# A fitted model's guesses for possibly hypothetical materials (not calculations)

ML-r2SCAN+rVV10 run on monoclinic Pt5Hf4SnS20 (space group P2/m, No. 10) finished: bulk modulus B = 40.6 GPa
ML-r2SCAN+rVV10 run on two-layer CuAlAs2S6 slab (remark: this method failed a lab check) finished: separation work = 0.274 J/m^2
ML-r2SCAN run on amorphous SiO2/HfO2 with an oxide layer of 75% Y and 25% Zr (remark: a learned potential made the glass; this method failed a lab check; the HfO2 is largely crystalline) finished: threshold voltage shift = -0.307 V
ML-r2SCAN+rVV10 run on tetragonal strontium peroxide (001)/cubic tantalum (110) junction, lattice match 3 (remark: this method failed a lab check) finished: interface separation energy = 6.27 J/m^2
ML-r2SCAN run on cubic Ag4InSb (space group F-43m, No. 216), Ag_Sb–Sb_Ag double antisite, charge: 0 finished: defect formation energy E_form of a closely spaced antisite pair = 0.39 eV
ML-r2SCAN run on monoclinic AcPdF7 (space group P2_1/c, No. 14) finished: formation enthalpy = -2.84 eV per atom
ML-r2SCAN+D3 run on a-Si19Sb20S61 (remark: a learned potential made the glass) finished: estimated bandgap energy with band tails omitted = 2.26 eV
ML-r2SCAN run on amorphous La47Al32Si13Ta8 oxide (remark: a learned potential made the glass) finished: estimated bandgap with tail states = 4.28 eV
ML-HSE06 run on orthorhombic La4NiSN2Cl2 (space group Pmmn, No. 59) finished: estimated electronic band gap = 0.00 eV
ML-r2SCAN+rVV10 run on a-Ga34S66 (remark: a learned potential made the glass) finished: per-atom formation energy = -0.55 eV per atom
ML-r2SCAN run on fcc elemental tin, Au at infinite dilution finished: heat of solution with respect to the pure elemental solute = 0.18 eV
ML-r2SCAN run on amorphous Y38Te26Sc19Ta17 oxide (remark: a learned potential made the glass) finished: ΔE_form = -2.89 eV per atom
ML-r2SCAN run on trigonal AlV3B2O12 (space group P-3m1, No. 164) (remark: without LO-TO splitting) finished: highest Γ-point phonon frequency = 1227 cm^-1
ML-r2SCAN+rVV10 with HSE06 band edges run on hexagonal LiPd (10-11) on monoclinic lithium orthotantalate (001) (remark: this method failed a lab check) finished: n-type barrier height = 1.75 eV
ML-r2SCAN run on Fe4Co3 (space group R-3m) finished: unscreened plasma frequency = 6.70 eV
ML-r2SCAN run on a-Hf0.67La0.25Sr0.08O1.093N0.468 (remark: a learned potential made the glass) finished: static dielectric constant ε0 = 22.1
ML-r2SCAN run on orthorhombic Sr2CaMgTi2Si4O16 (space group Cmcm, No. 63) finished: orientation-averaged linear expansion coefficient α(300 K) = 5.7 ppm/°C
ML-r2SCAN+U run on tetragonal RhTiWO6 (space group P-42_1m, No. 113) finished: estimated electronic band gap = 0.45 eV
ML-r2SCAN run on (102)-oriented tetragonal ordered Hg0.5Mg0.5S surface (space group I-42d, No. 122) finished: VBM depth below vacuum = 6.29 eV
ML-r2SCAN with hybrid band edges run on a-Al0.9Gd0.1O1.09N0.27 in contact with silicon (remark: a learned potential made the glass; this method failed a lab check) finished: conduction band offset (barrier for electrons) = 1.37 eV
ML-r2SCAN run on monoclinic Na2Al2SeS3 (space group C2, No. 5) finished: r2SCAN-BTE orientationally averaged lattice thermal conductivity at 300 K in the isotopically pure limit = 1.94 W m⁻¹ K⁻¹
ML-r2SCAN+rVV10 run on amorphous C30B39Ni23Al8 at 2.987 g/cm³ (remark: a learned potential made the glass) finished: E-modulus = 375 GPa
ML-PBEsol+SOC run on Hf2Sb3Te (space group Pmmn) finished: intrinsic resistivity at 300 K = 35.6 uOhm cm
ML-r2SCAN with HSE06's shift run on amorphous Si57B22P21 oxide (remark: a learned potential made the glass; this method failed a lab check) finished: estimated optical band gap Eg from the Tauc plot = 7.87 eV